Surrogate-model predictions

SrNb₄O₆(001) on a LaTe(100) substrate | surrogate r²SCAN+rVV10 | work of separation W_sep 1.01 J/m^2
Be(0001)/V-terminated VB₂(0001) stack | surrogate r²SCAN+rVV10 (remark: this method has passed no lab check, and failed one on pairs that react) | work of separation W_sep 4.8 J/m^2
PdF₄(010) on a RhF₃(011̄2) substrate | surrogate r²SCAN+rVV10 | work of separation W_sep 1.51 J/m^2
Fm-3m TiN(100) on Pm-3m TmMg(100) | surrogate r²SCAN+rVV10 | work of separation W_sep 2.06 J/m^2
Nb₄AlC₃(0001) on a NbGa₃(001) substrate | surrogate r²SCAN+rVV10 | work of separation W_sep 4.34 J/m^2
Pd(110) on a Ru₅Si₃(110) substrate | surrogate r²SCAN+rVV10 | work of separation W_sep 4.61 J/m^2
TbAs(100) on a RbHoO₂(101̄1) substrate | surrogate r²SCAN+rVV10 (remark: this method failed a lab check: work of separation) | work of separation W_sep 0.41 J/m^2
R-3m KDyS2(10-14) on Cmc21 Si2N2O(100) | surrogate r²SCAN+rVV10 | work of separation W_sep 1.43 J/m^2